Surrogate-model predictions

compound	functional	remark	work of separation [J/m²]
413 MAX phase AlTi4N3(0001)/D0a Cu3Al(100) junction	ML-r²SCAN+rVV10	-	4.27
cubic PrB6(111)/delafossite PtCoO2(0001) junction	ML-r²SCAN+rVV10	-	4.9
monoclinic TiO(201)/γ-Ni(100) junction	ML-r²SCAN+rVV10	-	3.21
trigonal Ti3O(0001)/trigonal Ho2O2Se(0001) junction	ML-r²SCAN+rVV10	this method failed a lab check: work of separation	2.75
hexagonal Pt2Si3(10-10)/tetragonal YSi2(001) junction	ML-r²SCAN+rVV10	-	2.09
Fm-3m DyH2(110) on P42/mnm MgF2(110)	ML-r²SCAN+rVV10	this method failed a lab check: work of separation	0.9
MgCu2-type ScNi2(111)/tetragonal Na2HgO2(110) junction	ML-r²SCAN+rVV10	this method failed a lab check: work of separation	3.03
P63/mmc PdTe(10-10) on P63/mmc Nb2GaC(0001)	ML-r²SCAN+rVV10	-	3.27
rhombohedral Y2C(0001)/Cu3Au-type VIr3(110) junction	ML-r²SCAN+rVV10	-	3.96
Pm-3m YZn(100) on Cmcm AgCuS(010)	ML-r²SCAN+rVV10	this method failed a lab check: work of separation	3.1
tetragonal Hf2Ge(101)/MgCu2-type ScNi2(111) junction	ML-r²SCAN+rVV10	-	3.76
P6/mmm TaB2(10-11) on P63/mcm Zr5Al3C(10-11)	ML-r²SCAN+rVV10	-	2.96